formula & symmetry & theory & electron effective mass m* [m_e] \\
\hline
MnZnBr4 & R-3m & ML-r²SCAN+U+rVV10 & 0.5 \\